Estimates, from a fitted model

ML-estimated fusion temperature [K]
InLi3 = 748
Fe2Ga2Zr3 = 1534
Re2Te7 = 1208
IrMgSm3F15 = 1118
Nb3Ge2 = 2373
CuVRb2Se4 = 1019
Ge2Re = 1643
CeSeCl (space group P4/nmm) = 1655
IrTiO = 2037
MnMgTeS = 1427
DyNdCl6 = 935
ordered SrS0.25Se0.75 = 2244
YSI (space group Pmmn) = 1581
GaPt7 = 1668
POs3 (space group I-4) = 2063
WPr2K6Cl18 = 825
PO3 = 577